Surrogate-model predictions

We ran ML-estimated HSE06 on Fe on Ga's site next to Sr on Ga's site in wurtzite GaN (P63mc) (remark: shallow levels aren't counted) and found that its acceptor ionization energy (0/1−) is 0.92 eV.
When W on Hf's site next to interstitial Li in monoclinic HfO2 (P21/c) is calculated with surrogate HSE06 (remark: shallow levels aren't counted), the transition level ε(1+/0) measured from the VBM is 4.51 eV.
When a missing lanthanum atom adjacent to a substitutional carbon impurity at the oxygen site in rhombohedral AlLaO₃ (No. 167) is calculated with ML-HSE06 (remark: shallow levels aren't counted), the transition level ε(5+/3+) measured from the VBM is 0.41 eV.
When a substitutional hydrogen impurity at the silicon site adjacent to a substitutional germanium impurity at the silicon site in 4H-CSi is calculated with ML-predicted HSE06 (remark: shallow levels aren't counted), the transition level ε(1−/2−) measured from the VBM is 1.73 eV.
We ran surrogate HSE06 on the carbon interstitial adjacent to a substitutional fluorine impurity at the oxygen site in OZn (remark: shallow levels aren't counted) and found that its transition level ε(3+/2+) measured from the VBM is 0.48 eV.
We ran surrogate HSE06 on C on O's site next to Sb on Zr's site in monoclinic ZrO2 (P21/c) (remark: shallow levels aren't counted) and found that its transition level ε(7+/5+) measured from the VBM is 1.71 eV.
We ran ML-estimated HSE06 on the hydrogen interstitial adjacent to a substitutional tungsten impurity at the zirconium site in zircon-type O₄SiZr (remark: shallow levels aren't counted) and found that its transition level ε(2+/1+) measured from the VBM is 3.37 eV.
We ran ML-predicted HSE06 on a substitutional palladium impurity adjacent to a substitutional aluminum impurity in Si (remark: shallow levels aren't counted) and found that its transition level ε(1+/0) measured from the VBM is 0.38 eV.
We ran surrogate HSE06 on Ca on Ga's site next to S on O's site in InGaZnO4 (P2/m) (an ordered alloy) (remark: shallow levels aren't counted) and found that its transition level ε(1+/1−) measured from the VBM is 1.66 eV.
We ran ML-HSE06 on the sodium interstitial adjacent to a substitutional silicon impurity at the nitrogen site in h-BN (No. 194) (remark: shallow levels aren't counted) and found that its transition level ε(2+/1+) measured from the VBM is 1.23 eV.
When a substitutional indium impurity at the scandium site adjacent to a substitutional aluminum impurity at the scandium site in cubic O₃Sc₂ is calculated with ML-estimated HSE06 (remark: shallow levels aren't counted), the transition level ε(0/2−) measured from the VBM is 5.31 eV.
When a substitutional yttrium impurity at the gallium site adjacent to a substitutional carbon impurity at the oxygen site in beta-Ga₂O₃ (No. 12) is calculated with ML-estimated HSE06 (remark: shallow levels aren't counted), the transition level ε(1+/0) measured from the VBM is 2.71 eV.